Compound, Space group, System, Functional, Result
Na5Li3Cl8, R-3m, -, ML-r²SCAN, bulk modulus 28 GPa
Au2Bi, P-62m, (11-21) face, "ML-BEEF-vdW, on RPBE's structures", adsorption energy of S by BEEF-vdW -0.3 eV